Rough figures, taken from calculations and perturbed at random.

At the approximate HSE06 level, the binding energy (positive if they attract) (between neutral defects) for the Zn-Si pair (ZnGa–SiGa) in zincblende GaP is about 2.51 eV.
The approximate HSE06 number for the binding energy (positive if they attract) (C_O(+2) + Hf_Si(0) → C_O–Hf_Si(+2)) of the Hf-C pair (HfSi–CO) in α-quartz SiO2 (remark: C_O–Hf_Si(+2) may not be converged; the host may rearrange around C_O–Hf_Si(+2)) is 1.52 eV.
For the La-C pair (LaZr–CO) in monoclinic ZrO2 (P21/c, monoclinic), we find the approximate r²SCAN lowest energy found relative to the nearest pair (charge -3, 4.47 Å apart) to be about -0.49 eV.
The approximate r2SCAN+rVV10 with HSE06 band edges functional places the hole barrier from the lower sheet into the upper for a HfS2/GeBi2Te4 van der Waals heterostructure (remark: this method failed a lab check: barrier for holes) at 1.09 eV.
The approximate r2SCAN+rVV10 with HSE06 band edges hole barrier from the lower sheet into the upper for a PbO/SiH van der Waals heterostructure (remark: this method failed a lab check: barrier for holes) is 0.18 eV.
In this work, the lowest energy found relative to the nearest pair (charge +1, 4.52 Å apart) for the Sb-Ge pair (SbSi–GeSi) in diamond cubic Si at the approximate r²SCAN level is about 0.15 eV.
When a film of F-43m ScPtSb(110) on Fd-3m Si(110) is treated with approximate r2SCAN+rVV10 with HSE06 band edges, the valence offset (film less substrate) is 0.54 eV.
For Si migration by the vacancy mechanism in TiO2 (I41/amd, anatase, on Ti's site, paired with a vacancy of Ti, charge -4), the migration barrier (along [1 0 0]) expected from approximate HSE06 is 1.82 eV.
We consider SiH on HfNBr (remark: this method failed a lab check: barrier for holes), for which the approximate r2SCAN+rVV10 with HSE06 band edges hole barrier from the lower sheet into the upper is about -1.33 eV.
We report the approximate HSE06 shift of the band offsets (Ge less Si0.25Ge0.75) for C_Ge or C_Si at the Ge/Si0.25Ge0.75(001) heterointerface (1.59×10¹⁴ atoms/cm²) (remark: the alloy is an ordered stand-in) as about -0.01 eV.
Next is O substituting for N at the In0.25Ga0.75N/GaN(0001) heterointerface (2.85×10¹⁴ atoms/cm²), where approximate HSE06 puts the partition energy (inside In0.25Ga0.75N less inside GaN) at about -0.49 eV.
What does approximate r²SCAN give for the segregation energy at the deepest site of the Ge impurity in W at T = 400 K? -1.8 eV.
